Machine-learning estimates, not calculations

Within ML-HSE06, a complex of an interstitial Co atom and a Be dopant on a Hf site in HZO [Pc] (an ordered alloy) (remark: shallow levels aren't counted) is found to have a (+2/+1) charge transition level above the VBM of 1.37 eV. Within ML-estimated HSE06, a complex of an interstitial Cl atom and a Cu dopant on a Hf site in hafnon (hafnium silicate) (remark: shallow levels aren't counted) is found to have a (-2/-3) charge transition level above the VBM of 4.64 eV. Within ML-HSE06, S on O's site next to Ta on Hf's site in HfO2 [Pca21] (remark: shallow levels aren't counted) is found to have a (0/-1) charge transition level above the VBM of 4.87 eV. Within ML-HSE06, a complex of an O dopant on a C site and a Br dopant on a C site in 4H-silicon carbide (remark: shallow levels aren't counted) is found to have a (+5/+3) charge transition level above the VBM of 0.6 eV.